# Output of a DFT surrogate for real and hypothetical materials (not simulated directly)

compound; space group; case; theory; remark; result
Cu3Mg13O16; Pm-3n, cubic; -; ML-r²SCAN+U; -; shear modulus 115 GPa
RbCdCr2Ca8; P-3, trigonal; -; ML-HSE06 hybrid DFT; -; predicted band gap 0.00 eV
1L-BiOBr/PtTe; -; -; ML-r²SCAN+rVV10 with HSE06 band edges; this method failed a lab check; electron barrier -0.04 eV
Ga4As3P; P-43m, cubic; -; ML-r²SCAN+rVV10; without LO-TO splitting; top optical phonon 338 cm-1
Th2Sb(100) surface; Pnnm, orthorhombic; -; ML-r2SCAN meta-GGA; -; surface energy 1.07 J/m2
CrMnGaN; C2, monoclinic; -; ML-r2SCAN meta-GGA; -; predicted band gap 0.00 eV
Sr2Gd2O7; Imma, orthorhombic; Sr_Gd center; ML-HSE06 hybrid DFT; further charges may be stable; transition level above valence band (0/-1) 0.70 eV
Lu3ScN4(0001) surface; P63/mmc, hexagonal; -; ML-r2SCAN meta-GGA; -; ionization energy 3.79 eV
HLuO2; R-3m; (10-17) surface; ML-r2SCAN meta-GGA; -; surface energy 0.61 J/m2
Li4Y3ScS8; R-3m, rhombohedral; -; ML-r2SCAN meta-GGA; -; electronic permittivity by r2SCAN 5.55
amorphous 38.1Al2O3-20.6Ta2O5-33.3SiO2-7.9MgO (mol%); -; -; ML-r2SCAN meta-GGA; a learned potential made the glass; formation energy -3.02 eV/atom
amorphous Sn15Ge9Te20Se56; -; -; ML-r²SCAN with HSE06's shift; "a learned potential made the glass; this method failed a lab check"; predicted Tauc gap 0.99 eV
amorphous Ti55Si26Zr14La5 oxide; -; -; ML-r²SCAN+rVV10; a learned potential made the glass; formation energy -3.28 eV/atom
SrBi3; C2/m, monoclinic; -; ML-HSE06 hybrid DFT; -; predicted band gap 0.00 eV
CaCeNi2O6; Pmn21, orthorhombic; -; ML-r2SCAN meta-GGA; -; shear modulus 76 GPa
CrPO4·H2O(100) surface; C2/c, monoclinic; -; ML-r²SCAN+U+rVV10; -; ionization energy 7.06 eV
CdZn4Se5; R3m, rhombohedral; -; ML-r²SCAN+rVV10; -; mean electron mass 0.126 m_e
amorphous 88.3TiO2·11.7Nb2O5; -; -; ML-r2SCAN meta-GGA; a learned potential made the glass; static dielectric constant 31.0
Sc3MnFe8; R3m, rhombohedral; V_Fe (q = 0) center, Fe-rich; ML-r2SCAN meta-GGA; -; defect formation energy 2.18 eV
CaSnO3/BiScO3, strained to SrTiO3 (001); -; -; an ML model of a dielectric-dependent hybrid + spin-orbit coupling; this method failed a lab check; electron barrier from the first layer into the second 0.09 eV
Pb(001)/GeO2(110) (rutile structure); -; -; ML-r²SCAN+rVV10; this method failed a lab check; work of separation 0.84 J/m²
Mo alloyed with Ni (T = 850 K); -; -; ML-r2SCAN meta-GGA; -; free energy of segregation to grain boundaries -1.19 eV
Mg4Ti5GeO16(201) surface; Cm, monoclinic; from the bulk band edges; ML-HSE06 hybrid DFT; -; ionization energy 8.35 eV
SrCaLaBiO6; P-4n2, tetragonal; -; ML-r2SCAN meta-GGA; -; electronic permittivity 4.16
Zr4SnC2; Cmcm; -; ML-r²SCAN+rVV10; -; bulk modulus 157 GPa
CaLaSiPS6; R3, rhombohedral; -; ML-r2SCAN meta-GGA; -; predicted band gap 2.60 eV
amorphous 61.2SiO2-16.9La2O3-8.1Al2O3-13.7TiO2 (mol%); -; -; ML-r2SCAN meta-GGA; a learned potential made the glass; formation energy -3.21 eV/atom
BaCaWF7; P21/c, monoclinic; -; ML-r²SCAN+U; -; bulk modulus 53 GPa
Ba6Ga4Rh2O15; Cc, monoclinic; V_O center; ML-r²SCAN with HSE06 band edges; further charges may be stable; transition level above valence band (+1/0) 1.36 eV
silver(110) surface; Fm-3m, cubic; -; ML-RPBE; -; work function 3.98 eV
Zr4NbAlCo4B12(211) surface; I-4m2, tetragonal; -; ML-r2SCAN meta-GGA; -; surface energy 2.74 J/m2
MgCaO2; Pna21, orthorhombic; -; ML-r²SCAN, without spin-orbit coupling, over all directions; -; mean electron mass 0.44 m_e